Task: estimate the ML-r²SCAN, quasi-harmonic to first order result for In6Sn3PbO16 in I41/a, no. 88.
Answer: direction-averaged linear expansion coefficient αL(300 K) computed with the r2SCAN functional 8.8 ppm/K

Task: estimate the ML-r2SCAN result for AuCu3-type LuPd3.
Answer: mean linear CTE at 300 K 11.9 ppm/K

Task: estimate the ML-r2SCAN result for La2TmSi2 in P4/mbm.
Answer: mean linear CTE at 300 K 9.9 ppm/K

Task: estimate the ML-r2SCAN result for LaIr2Al2 in P3, no. 143.
Answer: mean linear CTE at 300 K 8.0 ppm/K

Task: estimate the ML-r²SCAN+rVV10, quasi-harmonic to first order result for Ba7Ge5 in Cm, no. 8.
Answer: direction-averaged linear expansion coefficient αL(300 K) computed with the r2SCAN functional 15.7 ppm/K

Task: estimate the ML-r²SCAN, quasi-harmonic to first order result for U2RhGa2 in I4/mmm, no. 139.
Answer: direction-averaged linear expansion coefficient αL(300 K) computed with the r2SCAN functional 11.1 ppm/K

Q: What does ML-r2SCAN give for Ge3C3Sb2 in P-3m1, no. 164?
A: The mean linear CTE at 300 K is 6.9 ppm/K.

Q: What does ML-r2SCAN give for Fe2GaMoO6 in R3, no. 146?
A: The mean linear CTE at 300 K is 6.9 ppm/K.

Q: What does ML-r²SCAN+rVV10 give for Ca3AlP3 in P63/m?
A: The mean linear CTE at 300 K is 11.5 ppm/K.

Q: What does ML-r²SCAN+rVV10, quasi-harmonic to first order give for Tm2Te3 in Fddd, no. 70?
A: The direction-averaged linear expansion coefficient αL(300 K) computed with the r2SCAN functional is 11.2 ppm/K.

Q: What does ML-r²SCAN, quasi-harmonic to first order give for Ca6Ho3SeN6 in I4/mmm, no. 139?
A: The direction-averaged linear expansion coefficient αL(300 K) computed with the r2SCAN functional is 11.1 ppm/K.

Q: What does ML-r²SCAN, quasi-harmonic to first order give for CaPt6Ge4 in P-6m2, no. 187?
A: The direction-averaged linear expansion coefficient αL(300 K) computed with the r2SCAN functional is 12.1 ppm/K.